Surrogate-model predictions

Calculations on the SiC(110) (F-43m)/Sc₂Se₃(001) interface with surrogate r2SCAN+rVV10 yield an interface separation energy of 0.96 J/m2.
Calculations on P21/c Pt5Se4(001) on Cmcm ScSi(010) with surrogate r2SCAN+rVV10 yield an interface separation energy of 2.31 J/m2.
Calculations on the HfSi(210)/ScSi(001) interface with surrogate r2SCAN+rVV10 yield an interface separation energy of 2.09 J/m2.
With surrogate r2SCAN+rVV10, we obtain for the ThTe(111)/Zr₂Ni(110) interface an interface separation energy of 3.19 J/m2.